{"compound": "triclinic Pb3AlF9·H2O", "space_group": "P-1", "method": "ML-DFT-HSE06", "electronic permittivity": 2.82}
{"compound": "cubic CoCr4MnS8", "space_group": "F-43m", "method": "ML-DFT-HSE06", "electronic permittivity": 8.0}
{"compound": "Rb2Na2TiPbO6", "space_group": "C2/c", "method": "ML-DFT-r2SCAN", "electronic permittivity by r2SCAN": 3.60}
{"compound": "rhombohedral B2O6SiV", "space_group": "R-3", "method": "ML-DFT-HSE06", "electronic permittivity": 3.25}
{"compound": "hexagonal Ge2N2O", "space_group": "P63/m", "method": "ML-DFT-HSE06", "electronic permittivity": 3.51}
{"compound": "tetragonal BeIn2S4", "space_group": "I-4", "method": "ML-DFT-r2SCAN", "electronic permittivity": 5.60}
{"compound": "cubic monocalcium aluminate (CaAl2O4)", "space_group": "Fd-3m", "method": "ML-DFT-r2SCAN", "electronic permittivity": 3.14}
{"compound": "HfV2CrO6", "space_group": "R3m", "method": "ML-r2SCAN+U", "electronic permittivity": 6.09}